Estimated by a model fitted to DFT

| Formula | Space group | System | Functional | Result |
|---|---|---|---|---|
| β-Si3N4 | - | nearest-neighbour configuration of a single Mn interstitial and As at a site normally held by N | ML-estimated HSE06 | binding energy with the Fermi level at the valence band's top -0.35 eV |
| rutile (TiO2) | - | interstitial Cr beside an extra, interstitial C atom | surrogate HSE06 | Fermi-level-dependent binding energy at the host's own trapped hole's level -0.47 eV |
| ZrSiO4 | I41/amd | interstitial Co next to interstitial H | estimated HSE06 | defect-pair binding energy for Co_i(+1) + H_i(-1) → Co_i–H_i(0) 1.02 eV |
| cubic BAs | - | Ti-on-B substitution in the first coordination shell of the V_As defect | estimated HSE06 | stabilization energy of the pair in Ti_B(+1) + v_As(0) → Ti_B–v_As(+1) 1.9 eV |